Estimated by a model fitted to DFT

Formula  Space group  System  Functional  Result
4H-SiC  P63mc  Ga_Si-Sb_C complex  ML-HSE06  fixed-charge binding energy (q = +2) 1.16 eV
crystalline InGaZnO4, with Ga and Zn ordered in rows  -  P(i) in the -1 charge state  ML-r2SCAN  energy barrier for diffusion (excluding formation) 1.02 eV